Machine-learning estimates, not calculations

Q: What does surrogate HSE give for Ga on N's site next to S on N's site in BN in F-43m?
A: The binding energy (positive if they attract) (Ga_N(-2) + S_N(+1) → Ga_N–S_N(-1)) is 1.33 eV.

Task: estimate the ML-HSE result for Lu on Hf's site next to Sr on Zr's site in HfZrO4 in Pc (an ordered alloy).
Answer: binding energy (positive if they attract) (Lu_Hf(0) + Sr_Zr(+1) → Lu_Hf–Sr_Zr(+1)) 0.49 eV